# ML estimates for known or invented materials (not simulated directly)

At the ML model of a dielectric-dependent hybrid+SOC level, the La0.5Bi0.5ScO3/KTa0.75Nb0.25O3 interface (substrate: Ba0.5Sr0.5TiO3(001)) (remark: this method failed a lab check) shows a CBM of KTa0.75Nb0.25O3 relative to La0.5Bi0.5ScO3 of -1.3 eV.